rock salt-structured BaO (110)/Tl (0001) interface by ML-r2SCAN+rVV10 with HSE06 band edges -> φ$_{Bn}$ 0.67 eV
baryte-structured BaSO$_{4}$ (001)/Pb (111) interface by ML-r2SCAN+rVV10 with HSE06 band edges -> φ$_{Bn}$ 3.93 eV
BN (110) (zinc blende type)/Ba (110) interface by ML-r2SCAN+rVV10 with HSE06 band edges -> φ$_{Bn}$ 1.68 eV
TiO$_{2}$ (100) (rutile type)/Mg (0001) interface by ML-r2SCAN+rVV10 with HSE06 band edges -> φ$_{Bn}$ 0.25 eV
rock salt-structured NaCl (110)/W (110) interface by ML-r2SCAN+rVV10 with HSE06 band edges -> φ$_{Bn}$ 2.11 eV
lithiophosphate-structured Li$_{3}$PO$_{4}$ (010)/Au (001) interface by ML-r2SCAN+rVV10 with HSE06 band edges -> φ$_{Bn}$ 4.95 eV
bismite-structured Bi$_{2}$O$_{3}$ ($\bar{1}$01)/Cu (001) interface by ML-r2SCAN+rVV10 with HSE06 band edges -> φ$_{Bn}$ 1.40 eV
Re(0001) on Li2O(110) (antifluorite structure) by ML-r2SCAN+rVV10 with HSE06 band edges -> φ$_{Bn}$ 3.39 eV
rock salt-structured NaCl (110)/Os (0001) interface by ML-r2SCAN+rVV10 with HSE06 band edges -> φ$_{Bn}$ 2.84 eV
bismite-structured Bi$_{2}$O$_{3}$ (010)/K (110) interface by ML-r2SCAN+rVV10 with HSE06 band edges -> φ$_{Bn}$ 0.39 eV
scheelite-structured CaWO$_{4}$ (001)/TiAl (101) interface by ML-r2SCAN+rVV10 with HSE06 band edges -> φ$_{Bn}$ 0.98 eV
β-YF3-structured YF$_{3}$ (001)/Cu (111) interface by ML-r2SCAN+rVV10 with HSE06 band edges -> φ$_{Bn}$ 4.50 eV